C4H14I6N2Pb (P2_1/c) | ML-r²SCAN+rVV10 | hole effective mass: 0.51 m₀
AsPd2Sn (Fm-3m), (111) surface | ML-DFT (r2SCAN) | electron work function: 4.75 eV
Na2BaOsO6 (Fm-3m) | ML-hybrid DFT (HSE06) | estimated electronic band gap: 2.01 eV
iodine in aluminum at 550 K | ML-DFT (r2SCAN) | Gibbs energy of GB segregation: -1.79 eV